# ML estimates (not first-principles results)

Task: estimate the ML-r2SCAN meta-GGA result for the tetragonal CsSc3Fe2Sn(001) surface [P4/nmm].
Answer: workfunction 1.61 eV

Q: What does ML-HSE06 hybrid DFT give for Pb7Cr8PoO32 [P1]?
A: The predicted band gap is 2.43 eV.

Q: What does ML-r2SCAN meta-GGA give for YOsPO [P3m1]?
A: The predicted band gap is 0.03 eV.

Task: estimate the ML-HSE06 hybrid DFT result for the tetragonal Li2TiN2(102) surface [P42/nmc] (from the bulk band edges).
Answer: IP 4.34 eV

Q: What does ML-r2SCAN meta-GGA give for Ti4SN4O [Pc]?
A: The static dielectric constant κ is 65.0.

Q: What does ML-HSE06 hybrid DFT give for Ag2MnTeO6 [C2221]?
A: The ε∞ is 5.31.

Task: estimate the ML-HSE06 with spin–orbit coupling result for the Hg0.375Zn0.375Cd0.25S0.125Se0.5625Te0.3125/InAs0.75P0.25 heterojunction (substrate: InAs(001)) (remark: this method failed a lab check).
Answer: conduction band offset (second layer relative to the first layer) -0.07 eV

Task: estimate the ML-r²SCAN+rVV10 result for monolayer HfSe2 on VS2.
Answer: unrelaxed interfacial cleavage energy 0.27 J m-2

Task: estimate the ML-r²SCAN+rVV10 with HSE06 band edges result for MoSe2 monolayer contacted by Pt3Sn(111) (remark: this method failed a lab check).
Answer: n-type SBH 0.82 eV

Task: estimate the ML-r²SCAN+rVV10 result for Cd(0001)/polar orthorhombic hafnia-structured ZrO2(210) (remark: this method failed a lab check).
Answer: separation work 0.70 J m-2

Q: What does ML-HSE06 with spin–orbit coupling give for In0.6875Al0.3125As0.6875Sb0.3125/In0.1875Ga0.8125As0.25Sb0.75 on InAs(001) (remark: this method failed a lab check)?
A: The conduction band offset (second layer relative to the first layer) is 0.08 eV.

Task: estimate the ML-r²SCAN+U result for the cubic Pd3Sb2O8(210) surface [P4332].
Answer: IP 5.90 eV

Task: estimate the ML-HSE06 hybrid DFT result for orthorhombic Ho6Mg2Ta3NbO21 [Pnnm] (remark: 4f levels left out).
Answer: predicted band gap 4.89 eV

Q: What does ML-r2SCAN meta-GGA give for the cubic Ta2NiH3(110) surface [Fd-3m]?
A: The surface energy γ is 1.80 J m-2.

Q: What does an ML model of a dielectric-dependent hybrid with spin–orbit coupling give for the AgNbO3/PbTiO3 heterojunction (substrate: BaTiO3(001)) (remark: this method failed a lab check)?
A: The valence band offset (first layer relative to the second layer) is -0.30 eV.

Q: What does ML-r²SCAN+rVV10 with HSE06 band edges give for Imma Zn2SnO4(100) [spinel (110)] on P21/m TiSe3(10-1)?
A: The valence band offset (film relative to the substrate) is -2.36 eV.

Q: What does ML-r²SCAN+rVV10 give for Rh(111)/TiSi-terminated Ti5Si3(10−11) (remark: this method failed a lab check)?
A: The separation work is 4.99 J m-2.

Q: What does ML-r2SCAN meta-GGA give for fluorine in copper at 500 K?
A: The grain boundary segregation free energy is -0.97 eV.

Task: estimate the ML-r²SCAN+rVV10 result for monoclinic YAtCl2 [C2/m].
Answer: mh 1.46 m_e

Q: What does ML-r²SCAN+rVV10 give for the CaCl2(010) [Pnnm]/Te3SO8(001) [P-1] interface (remark: this method failed a lab check)?
A: The ideal work of separation (W_sep) is 0.35 J m-2.

Task: estimate the ML-r²SCAN+rVV10 with HSE06 band edges result for the Li3PO4(100) [Pnma]/SrCuAs(10-12) [P63/mmc] heterojunction, fit 2.
Answer: valence band offset (film relative to the substrate) -5.42 eV

Q: What does ML-r²SCAN+rVV10 give for amorphous Zr64Ta29Al7 oxide (remark: a learned potential made the glass)?
A: The Young's modulus (Y) is 126 GPa.

Task: estimate the ML-RPBE result for the rhombohedral Ga3Se8(10-11) surface [R-3].
Answer: RPBE-calculated nitrogen adsorption energy ΔE_N* 1.85 eV

Q: What does ML-r²SCAN+rVV10 give for amorphous Na66In34 oxide (remark: a learned potential made the glass)?
A: The volumetric mass density is 4.45 g/cm³.

Task: estimate the ML-r2SCAN meta-GGA result for rhombohedral Mg2TiN2F2 [R-3m].
Answer: predicted band gap 1.31 eV

Task: estimate the ML-r²SCAN+rVV10 result for the Si2N2O(110) [Cmc21]/PbI2(0001) [P63mc] [4H polytype] interface (remark: this method failed a lab check).
Answer: ideal work of separation (W_sep) 0.29 J m-2

Task: estimate the ML-r2SCAN meta-GGA result for Nb3Ni/HfO2 (remark: a learned potential made the glass).
Answer: work of separation with slabs frozen at the interface geometry 2.97 J m-2

Task: estimate the ML-r²SCAN, quasi-harmonic to first order result for NiAg4AuSe2S2 [P3m1].
Answer: direction-averaged linear expansion coefficient αL(300 K) computed with the r2SCAN functional 12.1 10⁻⁶/K

Q: What does an ML model of a learned potential give for amorphous Sb–Te (19 at.% Sb and 81 at.% Te)?
A: The volumetric mass density is 6.07 g/cm³.

Q: What does ML-r²SCAN+rVV10 give for a neutral O monovacancy (VO) in tetragonal Ti2Sn3O10 [P42/mnm] (O-rich conditions)?
A: The energy of formation is 4.24 eV.

Q: What does ML-r2SCAN meta-GGA give for YGaS2 [R-3m] (at 300 K)?
A: The lattice thermal conductivity without isotope scattering is 1.30 W/mK.

Q: What does ML-HSE06 hybrid DFT give for Zr3Cr2Te8 [P-3m1]?
A: The predicted band gap is 0.00 eV.